Estimates, from a fitted model

For each compound: ML-estimated bandgap [eV]; ML-estimated linear thermal expansion coefficient [10⁻⁶/K]; ML-estimated thermal conductivity [W/(m K)]
TmP2BiO8: 4.38 8.2 2.06
HgI1.92Cl0.08 [P42/nmc]: 2.41 25.3 0.491
CdCu2(PS3)2: 2.41 11.9 1.18
CaLiF3: 11.51 25.4 3.76
CsGeFe3O7: 2.42 8.3 3.15
Sb2S2.55Te0.45: 1.25 17.4 0.89
Ga4C3: 1.57 9.9 10.3
CeIrS4: 1.02 9.5 4.79